{"formula": "In0.0625Al0.6875Ga0.25Sb/In0.5Ga0.5As0.875P0.125 grown on Ge(110)", "xc": "ML-HSE06 + SOC", "remark": "this method failed a lab check", "valence-band offset (In0.0625Al0.6875Ga0.25Sb minus In0.5Ga0.5As0.875P0.125) [eV]": 0.79}
{"formula": "In0.0625Ga0.9375As0.8125Sb0.1875/GaAs grown on AlAs0.25P0.75(001)", "xc": "ML-HSE06 + SOC", "remark": "this method failed a lab check", "valence-band offset (In0.0625Ga0.9375As0.8125Sb0.1875 minus GaAs) [eV]": 0.35}